Surrogate-model predictions

formula & space group & system & theory & remark & result \\
\hline
wurtzite GaN & P63mc & Br on N's site next to Sn on Ga's site & surrogate HSE06 hybrid DFT & - & association energy for Br$_{\mathrm{N}}^{••}$ + Sn$_{\mathrm{Ga}}^{•}$ → (Br$_{\mathrm{N}}$–Sn$_{\mathrm{Ga}}$)$^{•••}$ (positive if bound) -1.36 eV \\
4H-silicon carbide & P6$_{3}$mc & carbon–potassium complex (C$_{\mathrm{Si}}$–K$_{\mathrm{C}}$) & ML-predicted HSE06 hybrid DFT & - & association energy for C$_{\mathrm{Si}}^{×}$ + K$_{\mathrm{C}}$′′ → (C$_{\mathrm{Si}}$–K$_{\mathrm{C}}$)′′ (positive if bound) 2.41 eV \\
B1 magnesium oxide & - & strontium–beryllium complex (Sr$_{\mathrm{Mg}}$–Be$_{\mathrm{i}}$) & ML-estimated HSE06 hybrid DFT & - & association energy for E$_{F}$ = E$_{v}$ + E$_{g}$/2 (positive if bound) 0.11 eV \\
monoclinic ZrO2 & P21/c & Ga on O's site next to W on Zr's site & estimated HSE06 hybrid DFT & shallow levels aren't counted & ε(+2/+1) − E$_{v}$ 2.5 eV \\
alpha-quartz silica & - & boron–scandium complex (B$_{\mathrm{Si}}$–Sc$_{\mathrm{Si}}$) & estimated HSE06 hybrid DFT & - & association energy for neutral defects (positive if bound) 1.49 eV \\
hexagonal lanthanum oxide & - & carbon–manganese complex (C$_{\mathrm{O}}$–Mn$_{\mathrm{i}}$) & surrogate HSE06 hybrid DFT & - & association energy for C$_{\mathrm{O}}^{••••}$ + Mn$_{\mathrm{i}}^{•}$ → (C$_{\mathrm{O}}$–Mn$_{\mathrm{i}}$)$^{•••••}$ (positive if bound) 0.43 eV \\
bixbyite yttrium oxide & Ia-3 & yttrium-vacancy-assisted migration of yttrium-site copper, net charge -4 & surrogate r2SCAN meta-GGA & - & migration barrier 2.26 eV \\
cubic diamond (carbon) & - & germanium–lanthanum complex (Ge$_{\mathrm{C}}$–La$_{\mathrm{C}}$) & ML-HSE06 hybrid DFT & - & association energy for neutral defects (positive if bound) 0.08 eV \\
bixbyite In2O3 & Ia-3 & vacancy of In next to interstitial O & ML-predicted HSE06 hybrid DFT & shallow levels aren't counted & E$_{c}$ − ε(0/-1) 0.56 eV \\
ceria (CeO$_{2}$) & Fm-3m & beryllium–fluorine complex (Be$_{\mathrm{Ce}}$–F$_{\mathrm{O}}$) & surrogate HSE06 hybrid DFT & - & association energy for neutral defects (positive if bound) 2.84 eV \\
α-alumina & R-3c & silicon–tantalum complex (Si$_{\mathrm{Al}}$–Ta$_{\mathrm{Al}}$) & ML-predicted HSE06 hybrid DFT & - & association energy for Si$_{\mathrm{Al}}^{•}$ + Ta$_{\mathrm{Al}}^{•}$ → (Si$_{\mathrm{Al}}$–Ta$_{\mathrm{Al}}$)$^{••}$ (positive if bound) -0.25 eV \\
germanium-I & - & carbon–manganese complex (C$_{\mathrm{i}}$–Mn$_{\mathrm{i}}$) & estimated HSE06 hybrid DFT & - & association energy for C$_{\mathrm{i}}$′ + Mn$_{\mathrm{i}}^{×}$ → (C$_{\mathrm{i}}$–Mn$_{\mathrm{i}}$)′ (positive if bound) 1.79 eV \\
wurtzite zinc oxide & P6$_{3}$mc & silicon–titanium complex (Si$_{\mathrm{Zn}}$–Ti$_{\mathrm{Zn}}$) & surrogate HSE06 hybrid DFT & - & association energy for neutral defects (positive if bound) -0.46 eV \\
monoclinic hafnium oxide & P2$_{1}$/c & aluminum interstitial migration, singly positive & surrogate r2SCAN meta-GGA & - & migration barrier 2.65 eV \\
monoclinic ordered Hf$_{0.5}$Zr$_{0.5}$O$_{2}$ & Pc & gallium–manganese complex (Ga$_{\mathrm{Hf}}$–Mn$_{\mathrm{Hf}}$), compositionally ordered alloy & ML-HSE06 hybrid DFT & shallow levels aren't counted & ε(+2/+1) − E$_{v}$ 0.61 eV \\
zincblende gallium arsenide & - & fluorine–gallium complex (F$_{\mathrm{As}}$–Ga$_{\mathrm{As}}$) & ML-predicted HSE06 hybrid DFT & - & association energy for F$_{\mathrm{As}}^{••}$ + Ga$_{\mathrm{As}}$′′ → (F$_{\mathrm{As}}$–Ga$_{\mathrm{As}}$)$^{×}$ (positive if bound) 1.41 eV \\
wurtzite AlN & P63mc & Fe on Al's site next to Sc on Al's site & ML-estimated HSE06 hybrid DFT & - & association energy for p-type limit, E$_{F}$ = E$_{v}$ (positive if bound) 0.12 eV \\
zircon-type ZrSiO$_{4}$ & I4$_{1}$/amd & selenium interstitial migration, net charge +4 & surrogate HSE06 hybrid DFT & - & migration barrier 1.85 eV \\
zincblende gallium antimonide & F-43m & boron interstitial migration, net charge 0 & ML-estimated HSE06 hybrid DFT & - & migration barrier 0.65 eV \\
monoclinic gallium oxide & - & vacancy–lithium complex (V$_{\mathrm{O}}$–Li$_{\mathrm{i}}$) & ML-HSE06 hybrid DFT & shallow levels aren't counted & ε(+3/+1) − E$_{v}$ 2.39 eV \\
rutile GeO2 & P42/mnm & As on O's site next to Zr on Ge's site & ML-predicted HSE06 hybrid DFT & shallow levels aren't counted & ε(+3/+1) − E$_{v}$ 1.33 eV \\
zincblende zinc selenide & F-43m & titanium interstitial migration, net charge 0 & ML-r2SCAN meta-GGA & - & migration barrier 1.11 eV \\
tetragonal hafnium silicate & I4$_{1}$/amd & carbon–magnesium complex (C$_{\mathrm{Si}}$–Mg$_{\mathrm{Hf}}$) & estimated HSE06 hybrid DFT & - & association energy for C$_{\mathrm{Si}}^{••}$ + Mg$_{\mathrm{Hf}}^{×}$ → (C$_{\mathrm{Si}}$–Mg$_{\mathrm{Hf}}$)$^{••}$ (positive if bound) 0.85 eV \\
zincblende boron arsenide & - & arsenic–magnesium complex (As$_{\mathrm{B}}$–Mg$_{\mathrm{B}}$) & ML-estimated HSE06 hybrid DFT & shallow levels aren't counted & ε(+1/0) − E$_{v}$ 1.27 eV \\
bixbyite scandium oxide & Ia-3 & oxygen-vacancy-assisted migration of oxygen-site arsenic, triply positive & surrogate r2SCAN meta-GGA & - & migration barrier 2.07 eV \\
rutile SnO2 & P42/mnm & Be on Sn's site next to interstitial N & surrogate HSE06 hybrid DFT & - & association energy for E$_{F}$ = E$_{v}$ + E$_{g}$/2 (positive if bound) 3.6 eV \\
β-Si3N4 & P63/m & As on Si's site next to interstitial Li & estimated HSE06 hybrid DFT & - & association energy for As$_{\mathrm{Si}}$′ + Li$_{\mathrm{i}}$′ → (As$_{\mathrm{Si}}$–Li$_{\mathrm{i}}$)′′ (positive if bound) 2 eV \\
diamond cubic silicon & - & vacancy–chromium complex (V$_{\mathrm{Si}}$–Cr$_{\mathrm{i}}$) & ML-estimated HSE06 hybrid DFT & shallow levels aren't counted & acceptor ionization energy (0/-1) 0.75 eV \\
2H-molybdenum disulfide & P6$_{3}$/mmc & oxygen–copper complex (O$_{\mathrm{S}}$–Cu$_{\mathrm{i}}$) & surrogate HSE06 hybrid DFT & - & association energy for O$_{\mathrm{S}}^{×}$ + Cu$_{\mathrm{i}}$′ → (O$_{\mathrm{S}}$–Cu$_{\mathrm{i}}$)′ (positive if bound) 0.25 eV \\
tetragonal strontium titanate & I4/mcm & scandium interstitial migration, triply positive & ML-estimated r2SCAN meta-GGA & - & migration barrier 1.53 eV \\